Provenance: each value below was estimated by a machine-learned model emulating the named method, and none was calculated or measured. Some random noise has been added.

For the N2SeV complex in Si-I (remark: all defects neutral), the overall binding energy expected from surrogate HSE06 is about 7.52 eV.
With surrogate HSE06, the E_bind (energy released on pairing) for neutral defects for Bi on Ge's site next to Ga on Si's site in zinc-blende SiGe (F-43m, an ordered alloy) is 1.9 eV.
At the surrogate r²SCAN+rVV10 level, the relaxed interfacial work of separation for the NiAl(110)/NiSi₂(110) boundary decorated with 0.50 ML of chromium (remark: this method has passed no lab check, and failed one on pairs that react) is 2.9 J m⁻².
Result for 1L WSe₂ containing substitutional nitrogen on the Se site and one silver atom adsorbed on the sheet as nearest neighbours (remark: all defects neutral), surrogate HSE06 level, defect-defect binding energy: about 2.5 eV.
The short answer is that the surrogate r²SCAN work of separation after relaxation for the Sn(100)/Ni₂Si(210) interface with 3.2e14 atoms/cm² of sulfur (remark: not checked against measurements) is 0.93 J m⁻².
Evaluating the Eb for neutral defects (> 0 is attractive) for interstitial S next to interstitial vanadium in diamond-cubic Ge (Fd-3m) with surrogate HSE06 gives 1.0 eV.
According to surrogate HSE06, the complex binding energy (neutral pair from neutral constituents, isolated defects minus complex) for the Si-In pair (SiTe–InZn) in ZnTe (#216) equals 1.94 eV.
In this work, the interstitial trapping energy (energy before capture minus energy after, neutral charge states throughout) for the defect in elemental silicon-I made by adding one zirconium atom in an interstitial position to a vacancy decorated with two P on adjacent substitutional sites at the surrogate HSE06 level is about 3.13 eV.
The total binding energy (neutral cluster relative to all its separate neutral parts, positive if bound) that surrogate HSE06 assigns to the vacancy-dopant cluster AlGe2V in Si is about 2.7 eV.
If surrogate HSE06 is used for a nearest-neighbor F_O–B_i pair in wurtzite ZnO, the resulting E_bind (positive if bound) for neutral pair from neutral constituents is -0.1 eV.
When a Fe(i)-C(i) pair in diamond cubic silicon is treated with surrogate HSE06, the pairing energy for neutral defects (positive if bound) is 1.3 eV.
